ML estimates (not calculations):

1. LiAlH4 (lithium alanate) (No. 88), (001) facet, from the bulk band edges: ML-hybrid DFT (HSE06) ionization potential 7.4 eV
2. Mg2ZnSe2S (No. 36), I at the S position, at the defect's most favorable μ limit: ML-r²SCAN with HSE06 band edges (remark: further charges may be stable) formation energy with Fermi level in mid gap 0.5 eV